Output of a DFT surrogate for known or invented materials (not first-principles results).

According to ML-r2SCAN+rVV10 on a learned potential's paths, rubidium vacancy hopping in monoclinic rubidium magnesium aluminum phosphide (RbMgAlP2) (P2_1/c) (ion charge: 2, path: the easiest) has an activation energy for migration of 0.63 eV.
At the ML-r²SCAN level, monoclinic Ba-In-Zn compound BaIn9Zn3 (C2/m) shows an E_form of -0.11 eV atom⁻¹.
At the ML-PBE0 level, triclinic C12H11BrN2O (P-1) shows a static k value of 3.97.
According to ML-r2SCAN+rVV10, a RuAl(110)/Si-terminated A15-type V3Si(111) stack (remark: this method failed a lab check) has a W_sep of 4.14 J m⁻².